# Estimates from a network trained on simulations for possibly hypothetical materials (not first-principles results)

ML-r2SCAN+rVV10 run on non-crystalline (SiO2)0.936(Al2O3)0.064 (remark: a learned potential made the glass) finished: formation energy per atom = -3.0 eV per atom
ML-r2SCAN run on InAs(100) covered by Ir2Si finished: energy per unit interface area = 1.1 J m⁻²
ML-RPBE run on Ti5N6(0 1 0) surface in Cmmm finished: DFT (RPBE) adsorption energy for N* = 1.1 eV
ML-HSE06 run on PtSrBa5F11 in Cmcm finished: estimated energy band gap = 1.0 eV